Within ML-r2SCAN meta-GGA, gallium nitride (10-10) contacted by VAu$_2$ is found to have an interface energy per unit area of 1.17 J m-2.
gallium nitride (0001) contacted by ScGa$_3$ was studied in ML-r2SCAN meta-GGA, where its interface energy per unit area equals 0.47 J m-2.
Within ML-r2SCAN meta-GGA, zinc selenide (001) contacted by lanthanum monotelluride is found to have an interface energy per unit area of -0.76 J m-2.
Within ML-r2SCAN meta-GGA, MgIn on InGaAs2(110) is found to have an interface energy per unit area of 0.23 J m-2.
Within ML-r2SCAN meta-GGA, cadmium sulfide (10-10) contacted by scandium diboride is found to have an interface energy per unit area of 0.15 J m-2.
Within ML-r2SCAN meta-GGA, Ti5Si3 on ZnS(110) is found to have an interface energy per unit area of 0.29 J m-2.
indium arsenide (110) contacted by Pd$_2$As was studied in ML-r2SCAN meta-GGA, where its interface energy per unit area equals 0.48 J m-2.
TiCr2 on InAlP2(110) was studied in ML-r2SCAN meta-GGA, where its interface energy per unit area equals 0.17 J m-2.
H-terminated diamond(001) contacted by PtGa$_2$ was studied in ML-r2SCAN meta-GGA, where its interface energy per unit area equals 1.27 J m-2.
zinc selenide (001) contacted by Sc$_5$Si$_3$ was studied in ML-r2SCAN meta-GGA, where its interface energy per unit area equals -0.80 J m-2.
boron phosphide (110) contacted by YZn$_{12}$ was studied in ML-r2SCAN meta-GGA, where its interface energy per unit area equals 1.58 J m-2.
Ta2Si on SiGe(110) was studied in ML-r2SCAN meta-GGA, where its interface energy per unit area equals 1.43 J m-2.